Estimates, from a fitted model

For each compound: ML-estimated forbidden gap [eV]; ML-estimated thermal expansion coefficient [10⁻⁶/K]
Mg0.85Zn0.15As2 is 1.38 7.9
CsSm2Na3S5 (cesium samarium sodium sulfide) is 2.87 20.0
Lu0.77Tm0.23VO4 (lutetium thulium vanadium oxide) is 3.67 4.7
Hg3BiS4Br is 2.07 19.9
CdI1.5Cl0.5 is 3.72 26.7
Bi2Ni0.99Co0.01O6 (bismuth nickel cobalt oxide) is 1.19 7.0
Cd(LaO2)2 is 3.93 11.2
Ho4Ti3O12 (holmium titanium oxide) is 3.74 9.8
Co0.98Ir0.02Sb3 (cobalt iridium antimonide) is 0.26 9.8
Y3In0.3Ga0.7S6 (yttrium indium gallium sulfide) (#36) is 2.83 10.9
Al0.95Fe0.05HO2 is 4.30 8.4
AgSc0.96Al0.04Se2O8 (#12) is 3.78 12.3
Ti10BiO19 is 1.61 9.1
NiAg4PbW4O17 is 2.55 11.2
SrTe0.1S0.9 is 4.01 14.0
Co0.9Fe0.1O (cobalt iron oxide) is 2.81 11.9
Lu0.9Pr0.1PO4 is 8.42 6.2
Cs4Ti2TcCl10O3 is 1.59 28.1
Sc7AsBr12 is 0.75 23.5
Fe0.9In0.1P4O11 is 3.71 11.5
KBaYO3 (potassium barium yttrium oxide) is 5.08 13.4
GdOCl0.5F0.5 (#166) is 5.99 13.3
Sc2O2(SO3) is 5.30 9.3
P0.2Ge0.8 is 0.63 8.9